Machine-learning estimates, not calculations

ML-estimated r²SCAN+rVV10 predicts that a V(110)/TaN-terminated ε-Fe2N-type Ta₂N(101̄1) stack (remark: this method has passed no lab check, and failed one on pairs that react) has a work of interfacial separation per unit area of 4.2 J/m2.
ML-estimated r²SCAN+rVV10 gives an orthorhombic ZrGe₂(021)/orthorhombic TiGe₂(111) junction an interface separation energy of 1.6 J/m2.
ML-estimated r²SCAN+rVV10 gives Pnma Ni2Si(001) on Im-3m Li(100) an interface separation energy of 2.6 J/m2.
ML-estimated r²SCAN+rVV10 predicts that a hexagonal Be(0001)/rhombohedral NiS(112̄0) junction has an interface separation energy of 1.9 J/m2.
ML-estimated r²SCAN+rVV10 predicts that a B2 NdCd(111)/tetragonal MnGa(001) junction has an interface separation energy of 2.6 J/m2.
ML-estimated r²SCAN+rVV10 gives Pmmn Cu3Ge(001) on I-42d AgAlS2(110) (remark: this method failed a lab check: work of separation) an interface separation energy of 1.2 J/m2.
ML-estimated r²SCAN+rVV10 gives P63/mmc Be(10-10) on I4/mmm Pt2Si(112) an interface separation energy of 3.2 J/m2.
ML-estimated r²SCAN+rVV10 gives I4/mmm TaNi2(001) on Fm-3m TiC(100) an interface separation energy of 4.4 J/m2.
ML-estimated r²SCAN+rVV10 predicts that a C49 HfGe₂(021)/hexagonal BN(0001) junction (remark: this method failed a lab check: work of separation) has an interface separation energy of 0.4 J/m2.
ML-estimated r²SCAN+rVV10 gives a face-centered cubic Au(111)/rhombohedral GeSb₂Te₄(0001) junction (remark: this method failed a lab check: work of separation) an interface separation energy of 0.7 J/m2.
ML-estimated r²SCAN+rVV10 gives a CsCl-type YAg(111)/face-centered cubic Au(110) junction an interface separation energy of 3.7 J/m2.
ML-estimated r²SCAN+rVV10 predicts that a tetragonal TiSb₂(101)/tetragonal ZrAl₃(101) junction has an interface separation energy of 2 J/m2.
ML-estimated r²SCAN+rVV10 predicts that a Bi(0001)/ζ-Fe2N-type V₂C(110) stack (remark: this method has passed no lab check, and failed one on pairs that react) has a work of interfacial separation per unit area of 2 J/m2.
ML-estimated r²SCAN+rVV10 predicts that a tetragonal Co₂B(101)/cubic Pd₃Sn(100) junction has an interface separation energy of 3.7 J/m2.
ML-estimated r²SCAN+rVV10 predicts that P63/mmc NiSb(10-10) on Pm-3m TiRu(110) has an interface separation energy of 2.6 J/m2.
ML-estimated r²SCAN+rVV10 predicts that a cubic LaS(100)/PbFCl-type LaSF(001) junction (remark: this method failed a lab check: work of separation) has an interface separation energy of 1.5 J/m2.
ML-estimated r²SCAN+rVV10 gives a cubic LaRh₂(111)/β-TeO₃(011̄2) junction (remark: this method failed a lab check: work of separation) an interface separation energy of 4.4 J/m2.
ML-estimated r²SCAN+rVV10 predicts that an inverse perovskite Ti₃InN(100)/cubic MgAu(110) junction has an interface separation energy of 2.1 J/m2.
ML-estimated r²SCAN+rVV10 gives a cubic ZrC(100)/cubic LaS(100) junction an interface separation energy of 1.2 J/m2.
ML-estimated r²SCAN+rVV10 gives P-43m Cu3TaS4(100) on P63mc GaN(11-20) an interface separation energy of 1.2 J/m2.
ML-estimated r²SCAN+rVV10 gives R-3m KErS2(10-14) on Cmc21 Ag5SbS4(010) an interface separation energy of 0.6 J/m2.
ML-estimated r²SCAN+rVV10 predicts that a B2 YbIn(100)/tetragonal HfSiS(001) junction has an interface separation energy of 1.4 J/m2.
ML-estimated r²SCAN+rVV10 gives P21/m Ir4Si5(001) on Fm-3m PtIn2(111) an interface separation energy of 2 J/m2.
ML-estimated r²SCAN+rVV10 predicts that a C15 PrPt₂(110)/β-ThCl₄(100) junction (remark: this method failed a lab check: work of separation) has an interface separation energy of 0.9 J/m2.